compound & theory & unrelaxed W_sep [J m⁻²] \\
\hline
Ga (010) contact to single-layer phosphorene & ML-r²SCAN+rVV10 & 1.1 \\
VTe2 contact to single-layer WSSe (Se side down) & ML-r²SCAN+rVV10 & 0.3 \\
Rh (111) contact to single-layer WSSe (S side down) & ML-r²SCAN+rVV10 & 1.4 \\
Zn (0001) contact to single-layer MoSe2 & ML-r²SCAN+rVV10 & 0.5 \\
TaC (100) contact to single-layer BiOBr & ML-r²SCAN+rVV10 & 0.5 \\
Ir (111) contact to single-layer PdSe2 & ML-r²SCAN+rVV10 & 2.7 \\
TaC (100) contact to single-layer TiS3 & ML-r²SCAN+rVV10 & 1.0 \\
Ti2CCl2 contact to single-layer WSSe (S side down) & ML-r²SCAN+rVV10 & 0.3 \\
Sc (0001) contact to single-layer ZrS3 & ML-r²SCAN+rVV10 & 6.3 \\
Co (0001) contact to single-layer α-In2Se3 (tetrahedral In down) & ML-r²SCAN+rVV10 & 2.0 \\
TiN (100) contact to single-layer phosphorene & ML-r²SCAN+rVV10 & 0.9 \\
Pd (110) contact to single-layer arsenene & ML-r²SCAN+rVV10 & 2.6 \\
monolayer WSe2 on Ru(10-11) & ML-r²SCAN+rVV10 & 1.3 \\
Ir (100) contact to single-layer HfS2 & ML-r²SCAN+rVV10 & 2.0 \\
Rh (100) contact to single-layer WSSe (Se side down) & ML-r²SCAN+rVV10 & 1.4 \\
Td-WTe2 contact to single-layer PdSe2 & ML-r²SCAN+rVV10 & 0.3 \\
monolayer BiOCl on Rh(111) & ML-r²SCAN+rVV10 & 0.6 \\
RhTe2 contact to single-layer HfSe2 & ML-r²SCAN+rVV10 & 0.3 \\
monolayer WSSe (Se side down) on ZrC(100) & ML-r²SCAN+rVV10 & 0.5 \\
monolayer BiOI on AuAl2(111) & ML-r²SCAN+rVV10 & 0.3 \\
monolayer MoS2 on ZrC(100) & ML-r²SCAN+rVV10 & 0.6 \\
Pd (110) contact to single-layer MoTe2 & ML-r²SCAN+rVV10 & 1.7 \\
Ni (100) contact to single-layer WSi2N4 & ML-r²SCAN+rVV10 & 0.8 \\
Nb2CS2 contact to single-layer MoTe2 & ML-r²SCAN+rVV10 & 0.4 \\